## La2BiZn5 [Cmcm, #63]
ML-DFT (r2SCAN) results
intraband plasma frequency: 2.55 eV

## La3Al15Fe7Si2Ag [P-62m, #189]
ML-DFT (r2SCAN) results
intraband plasma frequency: 1.84 eV

## Co8Ni23Ru [P4/mmm, #123]
ML-DFT (r2SCAN) results
intraband plasma frequency: 5.36 eV

## Y8Ge3SeTe4 [R-3m, #166]
ML-DFT (r2SCAN) results
intraband plasma frequency: 3.26 eV

## Sr6Ni5Mo6Pt5Rh2 [Immm, #71]
ML-DFT (r2SCAN) results
intraband plasma frequency: 2.59 eV

## W6Ir4C [P2/m, #10]
ML-DFT (r2SCAN) results
intraband plasma frequency: 4.74 eV

## Ce5Cs2Se2 [Cmce]
ML-r2SCAN+rVV10 results
intraband plasma frequency: 1.23 eV

## HfZrSc3In3 [Cmm2, #35]
ML-DFT (r2SCAN) results
intraband plasma frequency: 2.66 eV

## Sc4MgCu3 [Pmmm, #47]
ML-DFT (r2SCAN) results
intraband plasma frequency: 4.01 eV

## HfCoPtZn [Pmmm, #47]
ML-DFT (r2SCAN) results
intraband plasma frequency: 3.76 eV

## Al6Pd26Au5 [P4/mmm, #123]
ML-DFT (r2SCAN) results
intraband plasma frequency: 4.02 eV

## TlCr5In3Te16 [P1, #1]
ML-r2SCAN+rVV10 results
intraband plasma frequency: 1.29 eV

## Co4CrSn5 [P4/mmm, #123]
ML-DFT (r2SCAN) results
intraband plasma frequency: 2.87 eV

## Pr2Zn4PS5 [P3m1, #156]
ML-DFT (r2SCAN) results
intraband plasma frequency: 2.38 eV

## AuZnAl2 [R3m, #160]
ML-DFT (r2SCAN) results
intraband plasma frequency: 7.29 eV

## Ca3Ru4P4 [Immm, #71]
ML-DFT (r2SCAN) results
intraband plasma frequency: 3.16 eV